Estimates, from a fitted model

Table. ML-estimated volume per atom [Å³].
Ba3O4 19.5
NiBr₂C₈S₈Pt₄ 19.7
GeW₂ 15.1
AlSb₂H₁₅C₅Cl₄ 14.1
K₃Sr₃InP₄ 30
Ca3Ga3B2 20
Li8Bi2PdS10 18.9
Rb₂IrI₆ 39
CdC4F6 13.5
TaAgMoO₆ 13.0
EuSn₄ 27
ZnInAlS₄ (I4̄) 22
Sr₃NbAl₃Si₂O₁₄ 12.9
AgTi₂Al₅O₁₂ 10.4
K₂AgMoF₆ (Fm3̄m) 16.5
Li₀.₈₅Zn₀.₁₅Ge₁.₅Ga₀.₅N₃ 11.2